Machine-learning estimates, not calculations

[ML-HSE06] 4H-SiC [P63mc], Pt_Si-V_Si complex: binding energy for E_F pinned at the valence band's top = 1 eV
[ML-predicted r2SCAN] HfO2 [Pca21], P_i [+1], polar orthorhombic: migration barrier = 1.02 eV
[ML-HSE06] silicon, Mn interstitial beside a Cr interstitial: binding energy for all-neutral constituents = 0.93 eV
[ML-predicted HSE06] zinc-blende ZnSe [F-43m], one Mo atom in place of a host Zn atom as a nearest neighbour of Cl at a site normally held by Se: complex binding energy, Cl_Se(+1) + Mo_Zn(+2) → Cl_Se–Mo_Zn(+3) = -0.76 eV
[ML-predicted HSE06] diamond, complex of the Cu interstitial and interstitial C at nearest-neighbour separation: binding energy of the complex formed via C_i(0) + Cu_i(+1) → C_i–Cu_i(+1) = 2.21 eV
[estimated HSE06] α-Al2O3, Be_Al-Ca_Al complex (remark: shallow levels aren't counted): ε(+1/0) above the valence band maximum = 0.92 eV
[ML-HSE06] zinc-blende InP [F-43m], magnesium atom occupying an indium site next to interstitial oxygen: binding energy of the -1 complex = 0.32 eV
[estimated r2SCAN] Si2N2O [Cmc21], Mn migration by the interstitial mechanism, orthorhombic, charge +1: kinetic barrier to long-range diffusion = 0.36 eV
[ML-HSE06] wurtzite GaN, I substituting for N with one Ba atom in place of a host Ga atom as its nearest neighbour: binding energy associated with Ba_Ga(+1) + I_N(+2) → Ba_Ga–I_N(+3) = 0.32 eV
[surrogate HSE06] zinc-blende GaP, complex of Ba substituting for Ga and Sb in place of one Ga atom (remark: shallow levels aren't counted): transition level below conduction band (+1/-1) = 0.65 eV
[surrogate HSE06] antiferrodistortive SrTiO3, one H atom in an interstitial position directly beside P substituting for Ti: binding energy for P_Ti(+1) + H_i(+1) → P_Ti–H_i(+2) = 0.17 eV
[surrogate HSE06] periclase (MgO), complex of beryllium substituting for magnesium and lithium replacing a magnesium atom (remark: shallow levels aren't counted): 0/-1 level relative to the VBM = 0.95 eV
[surrogate HSE06] wurtzite AlN [P63mc], nearest-neighbour configuration of the Fe-on-Al substitution and an interstitial Cl atom: fixed-charge binding energy for Fe_Al(0) + Cl_i(0) → Fe_Al–Cl_i(0) = 1.24 eV
[surrogate r2SCAN] α-quartz SiO2, interstitial N atoms carrying total charge +3: migration barrier = 1.19 eV
[ML-estimated HSE06] wurtzite ZnO, nearest-neighbour pair of one Ta atom in place of a host Zn atom and the O interstitial: equilibrium binding energy at mid-gap = 0.3 eV
[ML-estimated HSE06] BN [F-43m], substitutional Se on the N sublattice beside a Cl atom occupying a N site: energy released by the reaction Cl_N(+2) + Se_N(+1) → Cl_N–Se_N(+3) = -1.46 eV
[surrogate HSE06] hexagonal La2O3, N on the O sublattice directly beside substitutional In on the La site: binding energy associated with In_La(0) + N_O(0) → In_La–N_O(0) = 0.28 eV
[ML-predicted HSE06] diamond-cubic Ge [Fd-3m], Sn substituting for Ge directly beside the Cr interstitial: binding energy with pair and constituents neutral = 0.05 eV
[estimated HSE06] wurtzite BeO, substitutional Ge on the Be site adjacent to the F_O substitutional defect: binding energy (positive if they attract) (F_O(+1) + Ge_Be(+2) → F_O–Ge_Be(+3)) = -1.85 eV
[estimated HSE06] cubic ZnTe, single N atom replacing Te and interstitial Na on neighbouring sites: complex binding energy for total charge 0 = 0.49 eV
[estimated HSE06] hafnon, HfSiO4, nearest-neighbour configuration of B substituting for Si and Cl substituting for O: neutral-state association energy = 7.07 eV
[estimated HSE06] 2H-WSe2 [P63/mmc], Mg on W's site next to Nb on W's site: neutral binding energy = 0.48 eV
[ML-HSE06] HfZrO4 [Pc], arsenic at a zirconium site paired with indium substituting for hafnium, an ordered alloy: neutral complex dissociation energy = 3.48 eV
[ML-estimated HSE06] monoclinic ZrO2, complex of one Ba atom in place of a host Zr atom and Mo at a site normally held by Zr at nearest-neighbour separation: binding energy for Ba_Zr(-2) + Mo_Zr(0) → Ba_Zr–Mo_Zr(-2) = 0.19 eV